{"formula": "V4NbRu3", "sg": "Pmmm", "xc": "ML-r²SCAN", "CIELAB lightness L*": 83.1}
{"formula": "TaAg2", "sg": "Cmcm", "xc": "ML-r²SCAN", "CIELAB lightness L*": 81.7}
{"formula": "Sn4O", "sg": "Pmmm", "xc": "ML-r²SCAN", "CIELAB lightness L*": 78.2}
{"formula": "Ca2ZnGe3", "sg": "Pmm2", "xc": "ML-r²SCAN", "CIELAB lightness L*": 69.3}
{"formula": "Zr5In", "sg": "P-62m", "xc": "ML-r²SCAN", "CIELAB lightness L*": 81.3}
{"formula": "Mg2Y", "sg": "Pnma", "xc": "ML-r²SCAN", "CIELAB lightness L*": 81.9}
{"formula": "LuSnZn", "sg": "Pnma", "xc": "ML-r²SCAN", "CIELAB lightness L*": 77.7}
{"formula": "Ba2Si2Sn3Sb10As", "sg": "P4mm", "xc": "ML-r2SCAN+rVV10", "CIELAB lightness L*": 79.4}
{"formula": "FeAl2Si", "sg": "P63/mmc", "xc": "ML-r²SCAN", "CIELAB lightness L*": 73.5}
{"formula": "Sc6Si14PPb", "sg": "Cm", "xc": "ML-r²SCAN", "CIELAB lightness L*": 79.9}
{"formula": "MgFe7Sb2", "sg": "I4/mmm", "xc": "ML-r²SCAN", "CIELAB lightness L*": 79.5}
{"formula": "Fe6NiPdN2", "sg": "R3m", "xc": "ML-r²SCAN", "CIELAB lightness L*": 75.5}
{"formula": "La11MgGe3As9Pd18", "sg": "P-6m2", "xc": "ML-r²SCAN", "CIELAB lightness L*": 72.7}
{"formula": "SrLaAu2", "sg": "Fm-3m", "xc": "ML-r²SCAN", "CIELAB lightness L*": 78.7}
{"formula": "Tm3Sc9CuAg2", "sg": "P4/mmm", "xc": "ML-r²SCAN", "CIELAB lightness L*": 77.9}
{"formula": "CaMgZn2Ga", "sg": "C2/m", "xc": "ML-r²SCAN", "CIELAB lightness L*": 83.2}